Formula, Space group, Method, Longitudinal sound speed [km/s]
ordered SrZn₂Ge₁.₅Si₀.₅, P4̄m2, ML-r²SCAN, 4.48
Lu2PdSn4, Amm2, ML-r²SCAN, 3.53
Mg₁₁Ce₃, Immm, ML-r²SCAN, 4.57
Ca2AlGeAsIr5, P4/mbm, ML-r²SCAN, 4.62
Zn₃PdMg₄, P4/mmm, ML-r²SCAN, 4.67
ThCaSe₃, Cmcm, ML-r²SCAN, 3.88
PdNiBa₂Ge₄, Amm2, ML-r²SCAN, 3.92
MnLa, P6₃/mmc, ML-r²SCAN, 3.19
SnTa₃B, Cmcm, ML-r²SCAN, 4.72
RuSr₄O₆, R3̄c, ML-r²SCAN, 5.70
In₄Ag₃MgSr₂, P4̄m2, ML-r²SCAN, 3.36
Zr3P2O9, C2/c, ML-r2SCAN+U, 6.53
Sn₃Ca₅La₂C₂, Cmmm, ML-r²SCAN, 4.73
Al₂CuSe₃O, P1, ML-r²SCAN, 4.02
Pt₄Ni₂Zn₉Y₃, Pmmm, ML-r²SCAN, 4.36
Ti₃Te₄S₂, P6̄2m, ML-r2SCAN+rVV10, 3.31